Estimated by a model fitted to DFT

estimated r2SCAN predicts that mobile interstitial S in charge state 0 in zinc-blende GaSb has an activation energy for migration of 0.75 eV.